Surrogate-model predictions

formula  case  method  remark  transition level above valence band (+1/0) [eV]
4H-SiC  barium in place of one carbon atom next to selenium substituting for silicon  ML-predicted HSE06  shallow levels aren't counted  1.38